Estimated by a model fitted to DFT

## C2/m Nb2Se(100) on R-3m CuCrO2(1-102)
ML-estimated r2SCAN+rVV10 results
remark: this method failed a lab check: work of separation
work of separation: 1.31 J m⁻²

## YGa2(11-20) on Ta(111)
ML-estimated r2SCAN+rVV10 results
work of separation: 3.27 J m⁻²

## P42/mnm TiO2(101) on Pnma AlO2H(100)
ML-estimated r2SCAN+rVV10 results
work of separation: 2.11 J m⁻²

## AlInP2(112) [zincblende (110)] on VFeSb(110)
ML-estimated r2SCAN+rVV10 results
work of separation: 2.46 J m⁻²

## Cmcm ZrSi2(010) on Fm-3m Co(100)
ML-estimated r2SCAN+rVV10 results
work of separation: 4.94 J m⁻²

## Au(110) on MnIr(110)
ML-estimated r2SCAN+rVV10 results
work of separation: 3.26 J m⁻²

## Bi(0001) on Rh(100)
ML-estimated r2SCAN+rVV10 results
work of separation: 2.42 J m⁻²

## Mo(100) on NaF(100)
ML-estimated r2SCAN+rVV10 results
remark: this method failed a lab check: work of separation
work of separation: 1.39 J m⁻²

## SiGe(110) on AuBr(001)
ML-estimated r2SCAN+rVV10 results
work of separation: 0.28 J m⁻²

## Nb3Te(111) on Ir(100)
ML-estimated r2SCAN+rVV10 results
work of separation: 5.38 J m⁻²

## ZnF2(110) on AlP(110)
ML-estimated r2SCAN+rVV10 results
work of separation: 1.53 J m⁻²

## Cs2O(0001) on Sc2O2S(0001)
ML-estimated r2SCAN+rVV10 results
work of separation: 0.4 J m⁻²

## R-3m HgIn(10-14) on Cmcm ZrSi2(001)
ML-estimated r2SCAN+rVV10 results
work of separation: 1.41 J m⁻²

## R3m NiS(11-20) on P63/mmc Hf(0001)
ML-estimated r2SCAN+rVV10 results
work of separation: 3.94 J m⁻²

## Ta2Se(001) on ZnWO4(010)
ML-estimated r2SCAN+rVV10 results
remark: this method failed a lab check: work of separation
work of separation: 0.54 J m⁻²

## Ce(111)–Mo2C(101) (ζ-Fe2N type) interface
ML-estimated r2SCAN+rVV10 results
remark: this method has passed no lab check, and failed one on pairs that react
work of separation: 3.83 J m⁻²

## Ti3Al(10-10) on Pd3S(111)
ML-estimated r2SCAN+rVV10 results
work of separation: 4.29 J m⁻²

## MnPd(001) on PtTe2(0001)
ML-estimated r2SCAN+rVV10 results
work of separation: 1.78 J m⁻²

## SrTl(110) on BiInO3(010)
ML-estimated r2SCAN+rVV10 results
remark: this method failed a lab check: work of separation
work of separation: 1.75 J m⁻²

## I4/mcm Zr2Si(101) on I4/mmm Pa(110)
ML-estimated r2SCAN+rVV10 results
work of separation: 3.29 J m⁻²

## Pm-3m Mg3NF3(100) on P4/nmm SnO(001)
ML-estimated r2SCAN+rVV10 results
work of separation: 0.32 J m⁻²

## WB(001) on SiO2(110) [I-42d]
ML-estimated r2SCAN+rVV10 results
remark: this method failed a lab check: work of separation
work of separation: 1.55 J m⁻²

## ZrRu(100) on MoSi2(110)
ML-estimated r2SCAN+rVV10 results
work of separation: 4.6 J m⁻²

## La2O2Se(0001) on ScVO4(101)
ML-estimated r2SCAN+rVV10 results
work of separation: 1.16 J m⁻²

## BaSiO3(001) on Al4CO4(010)
ML-estimated r2SCAN+rVV10 results
work of separation: 0.99 J m⁻²

## RbSmO2(10-11) on MgAl2Se4(0001)
ML-estimated r2SCAN+rVV10 results
work of separation: 0.23 J m⁻²

## CuAu(101)–BaF2(111) (fluorite type) interface
ML-estimated r2SCAN+rVV10 results
remark: this method failed a lab check: a work of adhesion's change between two substrates
work of separation: 0.47 J m⁻²

## LaSe(100) on Sr2TiO4(001)
ML-estimated r2SCAN+rVV10 results
remark: this method failed a lab check: work of separation
work of separation: 0.76 J m⁻²

## Fddd TiSi2(111) on Pnma Ni2Ge(101)
ML-estimated r2SCAN+rVV10 results
work of separation: 3.02 J m⁻²

## Pm-3m YMg(110) on I4/mcm Mo5Ge3(101)
ML-estimated r2SCAN+rVV10 results
work of separation: 2.93 J m⁻²

## SrRuO3(100) on Nd(0001)
ML-estimated r2SCAN+rVV10 results
work of separation: 3.68 J m⁻²

## YAg(100) on ZnSnAs2(110)
ML-estimated r2SCAN+rVV10 results
remark: this method failed a lab check: work of separation
work of separation: 2.64 J m⁻²